Estimated by a model fitted to DFT

When a nearest-neighbor Sr_Mo–N_S pair in 2H-MoS₂ is calculated with surrogate HSE06, the binding energy (positive if they attract) (Fermi level at the valence band's top) is 0.94 eV. When a nearest-neighbor Fᵢ–Zr_Al pair in theta-Al₂O₃ is calculated with ML-predicted HSE06, the binding energy (positive if they attract) (Zr_Al(+1) + F_i(-1) → Zr_Al–F_i(0)) is 1.29 eV. We ran estimated HSE06 on a nearest-neighbor Cuᵢ–B_Si pair in alpha-quartz SiO₂ and found that its binding energy (positive if they attract) (B_Si(-1) + Cu_i(+1) → B_Si–Cu_i(0)) is 1.67 eV. When a nearest-neighbor Naᵢ–Hf_Ga pair in InGaZnO₄ [P2/m, no. 10] (long-range-ordered alloy) is calculated with ML-predicted HSE06, the binding energy (positive if they attract) (Fermi level at mid-gap) is -0.21 eV.